* NbPdZn [I4mm]: ML-r²SCAN predicted band gap 0.0 eV
* Zn₂Ga₄Se₅S₃ [Pbca]: ML-HSEsol predicted band gap 2.7 eV
* interface of Ba₀.₅Ca₀.₅ZrO₃ with PbSn₀.₂₅Ti₀.₇₅O₃ on SrTiO₃(001): an ML model of a dielectric-dependent hybrid + spin-orbit coupling (remark: this method failed a lab check) hole barrier from Ba₀.₅Ca₀.₅ZrO₃ into PbSn₀.₂₅Ti₀.₇₅O₃ -1.4 eV
* amorphous Ge34Se39Te27: ML-r2SCAN+D3 (remark: a learned potential made the glass) formation energy -0.1 eV/atom
* interface of ZnMgS (Zn content 43.75%) with In₀.₆₈₇₅Ga₀.₃₁₂₅As₀.₃₁₂₅P₀.₆₈₇₅ on Zn₀.₇₅Mg₀.₂₅S(001): ML-HSE06 + spin-orbit coupling (remark: this method failed a lab check) electron barrier from Zn₀.₄₃₇₅Mg₀.₅₆₂₅S into In₀.₆₈₇₅Ga₀.₃₁₂₅As₀.₃₁₂₅P₀.₆₈₇₅ -0.6 eV
* Cu₂PVO₆ [P2₁/c]: ML-r²SCAN rigidity modulus 52 GPa
* Fd-3m ZrMo2(110) on Ibam SiS2(010), fit 3: ML-r2SCAN+rVV10 with HSE06 band edges (remark: this method failed a lab check) ΦBn 1.9 eV
* Sc₅Ni₂In₄ (010) [Pbam]: ML-r²SCAN workfunction 3.8 eV
* SrAu on amorphous HfO2: ML-r²SCAN (remark: a learned potential made the glass) unrelaxed Wad 2.1 J/m2
* KPt₂Se₃ [Pn3̄], absolute temperature 300 K: ML-r²SCAN isotopically pure κph 1.5 W/m-K
* a-SiO₂/a-HfO₂ interface with Pr–Al oxide interlayer (cation ratio 75:25): ML-r²SCAN (remark: a learned potential made the glass; this method failed a lab check; the HfO2 is largely crystalline) Vth change -0.48 V
* Na₃Sc₁₈Ag₂N₁₁ [Cmce]: ML-r²SCAN predicted band gap 0.0 eV
* amorphous La₀.₆₅Hf₀.₁₉Nb₀.₁₆O₁.₇₆: ML-r2SCAN+rVV10 (remark: a learned potential made the glass) density ρ 6.6 g/cc
* AuPb₂/ZnO (0001) metal-semiconductor junction: ML-r2SCAN with HSE06 band edges (remark: this method failed a lab check) ΦBn -0.4 eV
* BiYO₃ [R3c]: ML-r²SCAN mh 5 m0
* TaNb2W3 [P4/mmm]: ML-r²SCAN predicted band gap 0.0 eV
* Ag₃Nb on a-HfO₂, interfacial oxygen 2 nm⁻²: ML-r²SCAN (remark: a learned potential made the glass) unrelaxed Wad 1.9 J/m2
* BaCu₂₇Ni₁₂Au₂ [Pmmn]: ML-r²SCAN plasma energy ħω_p 3.7 eV
* Sr₃RuSb₃ [P3m1]: ML-r²SCAN plasma energy ħω_p 2.0 eV
* Sr6PbZr(BO3)6 [R-3]: ML-r2SCAN+rVV10 (remark: without LO-TO splitting) highest phonon wavenumber at q = 0 (without LO–TO splitting) 1329 1/cm
* CuAu (101) on a fluorite-structured ThO₂ (110) substrate: ML-r2SCAN+rVV10 (remark: this method failed a lab check) separation work 0.9 J/m2
* Na₂K₂GeO₄ [P1]: ML-r²SCAN mh 14 m0
* interface of LaScO₃ with LaAl₀.₅Sc₀.₅O₃ on Sr₀.₅Pb₀.₅HfO₃(001): an ML model of a dielectric-dependent hybrid + spin-orbit coupling (remark: this method failed a lab check) hole barrier from LaScO₃ into LaAl₀.₅Sc₀.₅O₃ -0.1 eV
* Hf₃Zn₃O [Fd3̄m], neutral oxygen vacancy, O-rich conditions: ML-r²SCAN formation enthalpy 6.0 eV
* C₁₈H₁₆N₂O₂S₂ [P1̄]: ML-r2SCAN+rVV10 electron band mass 5 m0
* Fm3̄m Ir (111)/P6₃mc CdBr₂ (0001) [4H polytype] contact, fit 2: ML-r2SCAN+rVV10 with HSE06 band edges (remark: this method failed a lab check) ΦBn 0.8 eV
* Ca2MgWO6 [I4/m], (101) surface, from the bulk band edges: ML-HSE06 ionization potential 5.5 eV
* ScAu [Cmcm], migration of the gold vacancy, path: the easiest: ML-r2SCAN on a learned potential's paths activation barrier for hopping 1.2 eV
* RbGeSbTe3 [P21/m]: ML-r2SCAN+rVV10 and PBEsol electronic part of the relative permittivity (εel) 16
* CdBa₂O₃ [Pnma]: ML-r²SCAN bulk modulus B 79 GPa
* a-SiO₂/a-HfO₂ interface with Lu–Pa oxide interlayer (cation ratio 50:50): ML-r²SCAN (remark: a learned potential made the glass; this method failed a lab check; the HfO2 is largely crystalline) Vth change -0.09 V
* CdZnAs₄ (100) [P4₁]: ML-r2SCAN+rVV10 specific surface energy 0.6 J/m2